Estimates, from a fitted model

Each compound, then its ML-estimated forbidden gap [electron volts]
Rb2Cd2PdBr8 (rubidium cadmium palladium bromide) | 2.15
Cd3AgPSe6 | 1.73
LiSrTa3O9 (lithium strontium tantalum oxide) | 4.16
Ba6La2SnSe11 | 2.08
WO2.27F0.73 | 3.11
Hg2SbPSe3 | 1.57
Tb4S2.25O0.75N2 | 2.23
Cd4GeS6Co0.002Cr0.003 | 2.48